Estimated by a model fitted to DFT

Compound; Space group; Case; Functional; Result
Si; Fd-3m; Mn migration by the vacancy mechanism, diamond-cubic, on Si's site, paired with a vacancy of Si, charge +1; ML-r2SCAN; migration enthalpy 1.52 eV
Al2O3; R-3c; Br migration by the vacancy mechanism, corundum, on O's site, paired with a vacancy of O, charge +3; estimated r2SCAN; energy barrier for diffusion (excluding formation) 2.33 eV
fcc Cu; -; vacancy-assisted C on Cu sites (with V_Cu); ML-predicted r2SCAN; diffusion barrier 0.86 eV
quartz-type GeO2; -; Te on the O site paired with a O vacancy with charge 0; ML-predicted r2SCAN; energy barrier for diffusion (excluding formation) 3.52 eV
litharge-type SnO; -; Zr interstitial [+4]; surrogate r2SCAN; hopping barrier for long-range diffusion 1.24 eV
wurtzite GaN; -; interstitial Ta atoms in the +5 charge state; ML-estimated r2SCAN; activation energy for migration 1.83 eV
YOF; R-3m; Be_i^+2, rhombohedral; ML-HSE06; energy barrier for diffusion (excluding formation) 0.99 eV
bixbyite In2O3; -; substitutional Fe on the In sublattice diffusing with a In vacancy carrying total charge +2; ML-predicted HSE06; migration barrier 2.66 eV
TiO2; I41/amd; mobile interstitial Ga in charge state +1, anatase; ML-estimated r2SCAN; diffusion barrier 0.98 eV
WSe2; -; interstitial S, q = -2, bulk 2H; ML-r2SCAN; migration barrier 1.41 eV
4H-SiC; -; As substituting C and migrating via a C vacancy [0]; ML-predicted HSE06; kinetic barrier to long-range diffusion 4.22 eV
SrTiO3; -; N_O bound to a nearest-neighbour O vacancy in the -1 charge state, tetragonal; ML-predicted r2SCAN; migration barrier 2.15 eV
HfSiO4; I41/amd; Ni_i^+1, zircon-type; ML-estimated r2SCAN; migration barrier 0.45 eV
Al; -; N_Al–V_Al pair, fcc; surrogate r2SCAN; energy barrier for diffusion (excluding formation) 1.52 eV
CaF2; Fm-3m; 0 state of Ca-site Sn with an adjacent Ca vacancy, fluorite-type; estimated HSE06; hopping barrier for long-range diffusion 2.38 eV
wurtzite AlN; -; P_Al with a neighbouring V_Al carrying total charge -1; ML-predicted r2SCAN; migration barrier 3.06 eV
ZnTe; -; +1 state of Ta on the Zn site paired with a Zn vacancy, zinc-blende; ML-estimated r2SCAN; hopping barrier for long-range diffusion 1.61 eV
garnet Y3Al5O12; -; Cr(i)(0); ML-HSE06; activation energy for migration 0.83 eV
MgO; Fm-3m; Ag migration by the interstitial mechanism, rock-salt, charge 0; ML-predicted HSE06; migration barrier 0.34 eV
GaP; F-43m; mobile interstitial Sb, q = -1, zinc-blende; ML-estimated r2SCAN; rate-limiting migration barrier 1.01 eV
LiTaO3; R3c; vacancy-mediated As diffusion, rhombohedral, on O's site, paired with a vacancy of O, charge -1; ML-predicted r2SCAN; migration barrier 3.5 eV
Ga2O3; C2/m; vanadium migration by the interstitial mechanism, β-phase, charge +4; ML-r2SCAN; migration barrier 0.92 eV
TiN; -; Si_N + V_N complex, rock-salt; ML-predicted r2SCAN; long-range migration barrier 4.03 eV
tetragonal ZrO2; -; As_int in the +3 charge state; ML-r2SCAN; migration barrier 1.9 eV